Sc2Rh4O9 in P-3c1, (11-22) surface by ML-r²SCAN+rVV10 => ionization potential 4.8 eV
lanthanum protactinium oxide (La2PaO5) in P2_1/c, (11-1) surface by ML-r²SCAN => ionization potential 2.4 eV
As2S2Sr5(110) in Pmc2_1 by ML-r²SCAN+rVV10 => ionization potential 3.2 eV
Br12Cr6PbS14(010) in P2_12_12_1 by ML-r²SCAN+D4 => ionization potential 6.4 eV
FGa3O4(201) in C2/m by ML-r²SCAN => ionization potential 8.3 eV
CdGeO12S3(11-20) in R3c by ML-r²SCAN => ionization potential 8.6 eV
Al2SSe2(010) in Cc by ML-r²SCAN+rVV10 => ionization potential 6.2 eV
AsFrP2Th2(01-13) in P-3m1 by ML-r²SCAN+rVV10 => ionization potential 3.7 eV
calcium gallium oxide (CaGa2O4) in P2_1/m, (10-1) surface by ML-r²SCAN => ionization potential 5.6 eV
Ca4N2Te(001) in I4_1/amd by ML-r²SCAN+rVV10 => ionization potential 3.6 eV
lithium zinc tin sulfide (Li2ZnSnS4) in I-42m, (001) surface by ML-r²SCAN+rVV10 => ionization potential 5.2 eV
tin telluride (SnTe) in Fm-3m, (111) surface by ML-r²SCAN => ionization potential 4.1 eV
SrCa2Se3 in Immm, (110) surface by ML-r²SCAN+rVV10 => ionization potential 4.8 eV
C7H8ClNO6(121) in Pnma by ML-r²SCAN+U+rVV10 => ionization potential 6.6 eV
rubidium dysprosium sulfide (RbDyS2) in R-3m, (10-14) surface by ML-r²SCAN+rVV10 (remark: 4f levels left out) => ionization potential 4.8 eV
BaSi2B2O8 in Pnma, (100) surface by ML-r²SCAN => ionization potential 6.8 eV